Estimates from a network trained on simulations for materials that may not exist (not calculations).

film of ZnWO4(110) on SrNb2O6(010); ML-r2SCAN+rVV10 (remark: this method failed a lab check); work of separation 1.21 J/m²
film of PdTe2(0001) on ZrSiO4(100); ML-r2SCAN+rVV10 (remark: this method failed a lab check); work of separation 0.38 J/m²
film of Mg(10-11) on RbNdSe2(0001); ML-r2SCAN+rVV10 (remark: this method failed a lab check); work of separation 0.14 J/m²
film of CaF2(111) on YB4(001); ML-r2SCAN+rVV10 (remark: this method failed a lab check); work of separation 0.94 J/m²
film of YH2(111) on CoSn2(100); ML-r2SCAN+rVV10 (remark: this method failed a lab check); work of separation 1.33 J/m²
film of CrB4(001) on OsSb2(010); ML-r2SCAN+rVV10 (remark: this method failed a lab check); work of separation 2.11 J/m²
film of ScPd3(100) on trigonal Si3N4(10-10); ML-r2SCAN+rVV10 (remark: this method failed a lab check); work of separation 2.89 J/m²
P-4m2 AlInAs2(001) [zincblende (100)] on Fm-3m PbS(100), fit 2; ML-r2SCAN+rVV10 (remark: this method failed a lab check); work of separation 0.71 J/m²